GeSbSeS glass (atomic ratio Ge:Sb:Se:S = 37:32:17:14) | ML-r2SCAN with HSE06's shift (remark: a learned potential made the glass; this method failed a lab check) | predicted optical band gap (Tauc): 0.40 eV
Ti29.6K7.4O63 glass | ML-r2SCAN with HSE06's shift (remark: a learned potential made the glass; this method failed a lab check) | predicted optical band gap (Tauc): 4.15 eV
amorphous As45Bi44Ga11 | ML-r2SCAN with HSE06's shift (remark: a learned potential made the glass; this method failed a lab check) | predicted optical band gap (Tauc): 0.70 eV
Al38.1Si1.6O60.3 glass | ML-r2SCAN with HSE06's shift (remark: a learned potential made the glass; this method failed a lab check) | predicted optical band gap (Tauc): 5.58 eV
Si–Y–O–N glass (26 at.% Si, 10.6 at.% Y, 54.5 at.% O and 8.9 at.% N) | ML-r2SCAN with HSE06's shift (remark: a learned potential made the glass; this method failed a lab check) | predicted optical band gap (Tauc): 5.53 eV
Al–P–Si–O glass (25.4 at.% Al, 8 at.% P, 2.9 at.% Si and 63.8 at.% O) | ML-r2SCAN with HSE06's shift (remark: a learned potential made the glass; this method failed a lab check) | predicted optical band gap (Tauc): 6.37 eV
Te27.6Y6.9O65.5 glass | ML-r2SCAN with HSE06's shift (remark: a learned potential made the glass; this method failed a lab check) | predicted optical band gap (Tauc): 3.69 eV
Hf16.7Ti10.3Si6.3O66.7 glass | ML-r2SCAN with HSE06's shift (remark: a learned potential made the glass; this method failed a lab check) | predicted optical band gap (Tauc): 4.35 eV
GeSbSeS glass (atomic ratio Ge:Sb:Se:S = 13:19:51:17) | ML-r2SCAN with HSE06's shift (remark: a learned potential made the glass; this method failed a lab check) | predicted optical band gap (Tauc): 1.71 eV
AsSbSeS glass (atomic ratio As:Sb:Se:S = 19:15:36:30) | ML-r2SCAN with HSE06's shift (remark: a learned potential made the glass; this method failed a lab check) | predicted optical band gap (Tauc): 1.63 eV
InGeSe glass (atomic ratio In:Ge:Se = 19:29:52) | ML-r2SCAN with HSE06's shift (remark: a learned potential made the glass; this method failed a lab check) | predicted optical band gap (Tauc): 0.78 eV
amorphous Si51B32La17 oxynitride with 24% N | ML-r2SCAN with HSE06's shift (remark: a learned potential made the glass; this method failed a lab check) | predicted optical band gap (Tauc): 5.31 eV
amorphous Ca47Al33Sr20 oxide | ML-r2SCAN with HSE06's shift (remark: a learned potential made the glass; this method failed a lab check) | predicted optical band gap (Tauc): 4.81 eV
Al–Hf–B–O glass (14.2 at.% Al, 13.8 at.% Hf, 9.3 at.% B and 62.8 at.% O) | ML-r2SCAN with HSE06's shift (remark: a learned potential made the glass; this method failed a lab check) | predicted optical band gap (Tauc): 5.91 eV
Sc25.6Y14.4O60 glass | ML-r2SCAN with HSE06's shift (remark: a learned potential made the glass; this method failed a lab check) | predicted optical band gap (Tauc): 5.39 eV
Si–Sn–B–O glass (17.9 at.% Si, 10 at.% Sn, 6.5 at.% B and 65.6 at.% O) | ML-r2SCAN with HSE06's shift (remark: a learned potential made the glass; this method failed a lab check) | predicted optical band gap (Tauc): 4.33 eV